Estimates for ideal, clean interfaces

Task: estimate the ML-estimated r2SCAN+rVV10 result for the interface between Ba(110) and Nb-ended NbB₂(0001) (aluminium diboride structure) (remark: this method has passed no lab check, and failed one on pairs that react).
Answer: W_sep 1.82 J/m²

Task: estimate the ML-estimated r2SCAN+rVV10 result for fcc Ni(110) on top of orthorhombic NdGaO₃(001) (remark: this method failed a lab check: work of separation).
Answer: W_sep 2 J/m²

Task: estimate the ML-estimated r2SCAN+rVV10 result for tetragonal HfH₂(101) on top of tetragonal Sr₂TiO₄(110) (remark: this method failed a lab check: work of separation).
Answer: W_sep 1.24 J/m²

Q: What does ML-estimated r2SCAN+rVV10 give for rock-salt NdS(100) on top of orthorhombic LaAsTe(001) (remark: this method failed a lab check: work of separation)?
A: The W_sep is 1.11 J/m².

Task: estimate the ML-estimated r2SCAN+rVV10 result for trigonal IrGe₄(101̄0) on top of orthorhombic LaAsTe(001) (remark: this method failed a lab check: work of separation).
Answer: W_sep 1.25 J/m²

Q: What does ML-estimated r2SCAN+rVV10 give for brownmillerite Ba₂In₂O₅(100) on top of zinc-blende ZnTe(100)?
A: The W_sep is 2.39 J/m².

Task: estimate the ML-estimated r2SCAN+rVV10 result for tetragonal InBi(001) on top of wurtzite-derived Mg₂PN₃(100) (remark: this method failed a lab check: work of separation).
Answer: W_sep 0.48 J/m²

Task: estimate the ML-estimated r2SCAN+rVV10 result for tetragonal Zr₃GeO₈(001) on top of β-CdUO₄(010).
Answer: W_sep 0.87 J/m²

Task: estimate the ML-estimated r2SCAN+rVV10 result for P63/mmc AlTi4N3(0001) on I-42d CuAlS2(101) (remark: this method failed a lab check: work of separation).
Answer: W_sep 2.63 J/m²

Q: What does ML-estimated r2SCAN+rVV10 give for B2 TiTc(110) on top of cubic YNiBi(100) (remark: this method failed a lab check: work of separation)?
A: The W_sep is 2.61 J/m².

Task: estimate the ML-estimated r2SCAN+rVV10 result for monoclinic NbTe₂(201̄) on top of fcc Pd(100).
Answer: W_sep 1.86 J/m²

Task: estimate the ML-estimated r2SCAN+rVV10 result for cubic LaPd₃(111) on top of hexagonal Si₃N₄(101̄0) (remark: this method failed a lab check: work of separation).
Answer: W_sep 2.38 J/m²